Machine-learning estimates, not calculations

compound, method, remark, work of separation [J/m²]
Ir₂Si (001) (Pnma)/AgLaOS (001) (P4/nmm) interface, ML-estimated r2SCAN+rVV10, this method failed a lab check: work of separation, 1.88
Cr₃Si (110) (Pm3̄n)/NbAu₂ (101̄1) (P6/mmm) interface, ML-estimated r2SCAN+rVV10, -, 4.4
NbAs₂ (201̄) (C2/m)/Nb₂GaC (0001) (P6₃/mmc) interface, ML-estimated r2SCAN+rVV10, -, 3.94
BaCl₂ (100) (Pnma)/TeO₂ (101) (P4₁2₁2) interface, ML-estimated r2SCAN+rVV10, -, 0.48
SrMg (110) (Pm3̄m)/Te₂SO₇ (010) (Pmn2₁) interface, ML-estimated r2SCAN+rVV10, this method failed a lab check: work of separation, 1.27
ZrW₂ (111) (Fd3̄m)/HfH₂ (101) (I4/mmm) interface, ML-estimated r2SCAN+rVV10, -, 4.03
CuInO₂ (011̄2) (R3̄m)/Zn₂PN₃ (100) (Cmc2₁) interface, ML-estimated r2SCAN+rVV10, -, 0.9
CdSnAs₂ (101) (I4̄2d)/TiO₂ (110) (P4₂/mnm) interface, ML-estimated r2SCAN+rVV10, -, 0.39
YB₆ (110) (Pm3̄m)/BaZrO₃ (110) (Pm3̄m) interface, ML-estimated r2SCAN+rVV10, this method failed a lab check: work of separation, 2.02
Pm-3m NbRh3(110) on Fm-3m YP(100), ML-estimated r2SCAN+rVV10, -, 3
Im-3m Cs(100) on F-43m ScAuSn(100), ML-estimated r2SCAN+rVV10, this method failed a lab check: work of separation, 0.99
Hf₂Ge (101) (I4/mcm)/Bi₂O₂Se (112) (I4/mmm) interface, ML-estimated r2SCAN+rVV10, this method failed a lab check: work of separation, 2.1
TaO₂ (100) (P4₂/mnm)/TaB (010) (Cmcm) interface, ML-estimated r2SCAN+rVV10, -, 3.12
LaSb (100) (Fm3̄m)/AgTaF₆ (001) (P4₂/mcm) interface, ML-estimated r2SCAN+rVV10, this method failed a lab check: work of separation, 1.01
Fm-3m Mg2Sn(111) on P63/mmc LaSeF(0001), ML-estimated r2SCAN+rVV10, -, 0.9
NiSb₂ (010) (Pnnm)/CuPN₂ (110) (I4̄2d) interface, ML-estimated r2SCAN+rVV10, this method failed a lab check: work of separation, 1.12